Q: What does ML-DFT (r2SCAN) give for CaMgZr3C2O3 [R3m]?
A: The bulk modulus B0 is 176 GPa.

Task: estimate the ML-DFT (r2SCAN) result for Hg2Ti11N2B16 [P-6m2].
Answer: ΔEf -1.10 eV atom⁻¹

Q: What does ML-DFT (r2SCAN) give for TcNb on amorphous Al2O3 (remark: a learned potential made the glass; this method failed a lab check)?
A: The effective work function (EWF) is 3.97 eV.

Q: What does ML-DFT (r2SCAN) give for SnNiAlMnZr3 [P-4m2]?
A: The estimated bandgap is 0.00 eV.

Q: What does ML-HSE06+SOC give for the MgSe0.5625S0.4375/InP interface (substrate: InP(001)) (remark: this method failed a lab check)?
A: The barrier height for electrons going from the first layer to the second layer is -0.85 eV.

Q: What does ML-r²SCAN+U+rVV10 give for CuGdNaO3 [P2_1/m]?
A: The ΔEf is -2.24 eV atom⁻¹.

Task: estimate the ML-r²SCAN+rVV10 result for Ag4Ga2TmTe5 [P-62m].
Answer: mean linear CTE at room temperature 14.3 ppm/°C

Task: estimate the ML-DFT (r2SCAN) result for TiZr2O6 [Fddd].
Answer: high-frequency dielectric constant 4.73

Q: What does ML-r²SCAN+rVV10 give for a film of Mo(110) on NbSi2(0001) (C40 structure) (remark: this method failed a lab check)?
A: The ideal work of separation is 5.03 J m⁻².

Task: estimate the ML-DFT (r2SCAN) result for the CuSe2–N-terminated diamond(100) interface.
Answer: interfacial energy per unit area (γ_int) 3.57 J m⁻²

Task: estimate the ML-DFT (r2SCAN) result for the (112) surface of W2FeSe2 [Immm].
Answer: E_vac − EF 4.42 eV

Q: What does ML-r²SCAN with HSE06 band edges give for W on Ge's site in CaGeWO6 [P312] (remark: further charges may be stable)?
A: The (+1/0) CTL above the VBM is 3.62 eV.

Q: What does ML-DFT (r2SCAN) give for the AlLaO (110) surface [P4/nmm]?
A: The E_vac − EF is 2.38 eV.

Task: estimate the ML-r²SCAN+rVV10 result for L21 GaTaCo2.
Answer: estimated bandgap 0.00 eV

Task: estimate the ML-r²SCAN with hybrid band edges result for amorphous Ti0.4Si0.6O2 on top of 4H-SiC (remark: a learned potential made the glass; this method failed a lab check).
Answer: conduction band offset (CBO, barrier for electrons) 0.88 eV

Q: What does ML-r²SCAN+rVV10 give for dilute-limit La incorporation in Sb [C2/m]?
A: The solution energy relative to the elemental solute is -1.72 eV.

Task: estimate the ML-r²SCAN with HSE06 band edges result for As replacing O (As_O) in Mo3Y2O12 [Pba2] (under the most favorable growth conditions for the defect) (remark: further charges may be stable).
Answer: formation energy (EF = Eg/2) 2.98 eV

Task: estimate the ML-DFT (r2SCAN) result for In2Dy3Te6 [C2/m].
Answer: shear elastic modulus 19.4 GPa

Q: What does ML-hybrid DFT (HSE06) give for PbSn3O8 [P3221]?
A: The high-frequency dielectric constant is 3.33.

Task: estimate the ML-r²SCAN+U result for Fe2SiF2 [C2/c].
Answer: mh* 1.94 m0

Q: What does ML-DFT (r2SCAN) give for NiRuAlSi [P4/nmm]?
A: The bulk modulus B0 is 224 GPa.

Task: estimate the ML-DFT (r2SCAN) result for the Au3Ga5Ta6Gd2 (116) surface [I4/mmm].
Answer: surface energy 1.80 J m⁻²

Q: What does ML-DFT (r2SCAN) give for Ta9Ca2C2N7 [P-6m2]?
A: The bulk modulus B0 is 273 GPa.

Q: What does ML-r²SCAN+rVV10 give for melt-quenched amorphous Si0.7W0.24Zr0.06O2.24 (remark: a learned potential made the glass)?
A: The mass density (ρ) is 3.36 g/cc.

Task: estimate the ML-DFT (PBEsol) result for the Pb3La5Ge (11-20) surface [P6_3/mcm].
Answer: surface energy 0.93 J m⁻²

Q: What does ML-r²SCAN+rVV10 with HSE06 band edges give for a film of Cd(0001) on LaScO3(100) (orthorhombic perovskite structure)?
A: The φBn is 2.28 eV.

Q: What does ML-DFT (r2SCAN) give for C7H12Cl2O [P-1] (remark: without LO-TO splitting)?
A: The highest phonon wavenumber at q = 0 (without LO–TO splitting) is 3147 cm⁻¹.

Task: estimate the ML-r²SCAN+rVV10 with HSE06 band edges result for Cr on the Sb site (Cr_Sb) in CrSbS3 [Pnma] (under the most favorable growth conditions for the defect) (remark: further charges may be stable).
Answer: formation energy (EF = Eg/2) 1.04 eV

Task: estimate the ML-r²SCAN+U result for BeV8Cu2Ag4O28 [P-1].
Answer: shear elastic modulus 27.0 GPa

Task: estimate the ML-DFT (r2SCAN) result for melt-quenched amorphous AlSiOxNy (Al:Si = 55:45, O:N = 61:39) (remark: a learned potential made the glass).
Answer: formation energy per atom (ΔEf) -2.23 eV atom⁻¹

Q: What does ML-DFT (r2SCAN) give for Au4Hf3C2 [P-3m1]?
A: The shear elastic modulus is 63 GPa.

Task: estimate the ML-DFT (r2SCAN) result for AgSn on amorphous Al2O3 (remark: a learned potential made the glass).
Answer: work of separation W_sep without relaxation 0.39 J m⁻²